Ge₀.₇₅C₀.₂₅; ML-estimated ionization energy; 5.61 eV
In what follows, the ML-estimated volume per atom of Fe₃NaP₃H₄O₁₂F₂ is taken as 10.34 Å³.
Subject: SiAg₈Se₆ ML-estimated band gap
Hi, the value is 1.10 electronvolts.
Typical value at room temperature, ML-estimated volume per atom of AgAlSe₂O₈: 13.20 Å³
For the model, CoGe3 gets an ML-estimated thermal conductivity of 0.231 W/(cm K).
Right, the ML-estimated elastic constant C44 of Ce0.96Pr0.04O2 is 52 gigapascals.
KCdAs (potassium cadmium arsenide) exhibits an ML-estimated high-frequency dielectric constant of 9.4.
The material of interest, CdPt₂O₅ (cadmium platinum oxide), has an ML-estimated band gap of 1.74 electron volts.